These calculated values have been blurred a little, so none is exact

alpha-quartz GeO2, Al(Ge)-Si(Ge) complex by approximate HSE06 hybrid DFT -> (+/0) level relative to the valence band maximum 0.25 eV
ordered Hf0.5Zr0.5O2 (space group Pc), La(Zr)-Ta(Hf) complex, alloy in an ordered configuration by approximate HSE06 hybrid DFT (remark: the host may rearrange around La_Zr–Ta_Hf(+2)) -> (2+/+) level's depth below the conduction band minimum 4.82 eV
wurtzite AlN (space group P63mc), Zr on Al's site next to interstitial N by approximate HSE06 hybrid DFT -> (0/2-) level relative to the valence band maximum 4.19 eV
beta-Ga2O3 (space group C2/m), Ti on Ga's site next to interstitial H by approximate HSE06 hybrid DFT -> (2+/+) level relative to the valence band maximum 2.96 eV
baddeleyite-type HfO2, Al(Hf)-Zr(Hf) complex by approximate HSE06 hybrid DFT -> acceptor ionization energy (0/-) 0.84 eV
4H-SiC, C(i)-H(i) complex by approximate HSE06 hybrid DFT -> binding energy of the complex ((C(i)–H(i))^- from C(i)^0 + H(i)^-, > 0 is attractive) 2.05 eV
low quartz (SiO2), N(O)-Sn(Si) complex by approximate HSE06 hybrid DFT (remark: the host may rearrange around N_O–Sn_Si(+3); N_O–Sn_Si(+3) may not be converged; the host may rearrange around N_O–Sn_Si(+2)) -> (3+/2+) level relative to the valence band maximum -0.08 eV
α-Al2O3 (space group R-3c), C(Al)-Ga(Al) complex by approximate HSE06 hybrid DFT -> binding energy of the complex (neutral defects, > 0 is attractive) 1.03 eV